- Ca2MnTe2F2 in P42/nmc: ML-r2SCAN+rVV10 shifted to the HSE06 gap refractive index perpendicular to the c axis at 589 nm 2.70
- Pt2TiSi in No. 63: ML-r2SCAN predicted E_g^SOC 0.00 eV
- RbLiThSe3 in No. 63: ML-r2SCAN+rVV10 volumetric mass density 5.26 g cm⁻³
- a-Co–Ta–W–B (77 at.% Co, 5 at.% Ta, 4 at.% W and 14 at.% B): ML-r2SCAN (remark: a learned potential made the glass) mean number of nearest neighbours 12.3